# Estimates from a network trained on simulations for possibly hypothetical materials (not first-principles results)

[ML-r2SCAN+rVV10 with HSE06 band edges] BaTeSe2 in Pm, point defect Br_Se (remark: further charges may be stable): trap level E_t − E_v (+/0) = 1.0 eV
[ML-r2SCAN+rVV10] Bi in R-3m, dilute Sn solute: enthalpy of solution from the pure element = 0.2 eV
[ML-r2SCAN+rVV10 with HSE06 band edges] Ir4Si5(100) contact to AgAlTe2(110) (remark: this method failed a lab check): electron barrier height = 1.2 eV
[ML-r2SCAN+D3] amorphous Si33Sb15As7Se45 (remark: a learned potential made the glass): formation energy = -0.2 eV per atom
[ML-DFT-HSE06] non-crystalline silicon aluminum oxynitride (Al/(Si+Al) = 0.14, N/(N+O) = 0.19) (remark: a learned potential made the glass): estimated E_g including tail states = 5.1 eV
[ML-DFT-HSE06] BiNi2ScO6 in R3: high-frequency dielectric constant = 5.0
[ML-r2SCAN with HSE06 band edges] LaRu2 deposited on GaSb(100) (remark: this method failed a lab check): electron barrier height = 0.1 eV
[an ML model of a learned potential] non-crystalline silicon aluminum oxynitride (Al/(Si+Al) = 0.11, N/(N+O) = 0.19): mass density = 2.4 g cm⁻³
[ML-DFT-r2SCAN] NdRhSn in P-62m: bulk modulus B_0 = 107 GPa
[ML-DFT-r2SCAN] Sc6CoTe2 in P-62m, point defect V_Sc (q = 0), Sc-rich: ΔE_f = 1.2 eV
[ML-r2SCAN+rVV10 with HSE06 band edges] Pd2Si(10-10) contact to GeSb2Te4(0001) (remark: this method failed a lab check): electron barrier height = 0.0 eV
[ML-r2SCAN+rVV10] bilayer TiTeSe (remark: this method failed a lab check): reversible work of separation per unit interface area = 0.33 J/m^2
[ML-DFT-r2SCAN] CaY3O2N2 in R-3m, (11-20) surface plane: surface energy γ = 1.4 J/m^2
[ML-r2SCAN, without spin-orbit coupling] Li4Zr2Hg2MoO11 in P-1: average electron effective mass = 1.2 mₑ
[ML-r2SCAN+rVV10 with HSE06 band edges] MgBr2(0001)/TlInS2(10-14) heterojunction, fit 2: ΔE_v (MgBr2 relative to TlInS2) = -2.9 eV
[ML-r2SCAN with HSE06's shift] amorphous B39La34Mg27 oxide (remark: a learned potential made the glass; this method failed a lab check): estimated Tauc gap = 6.0 eV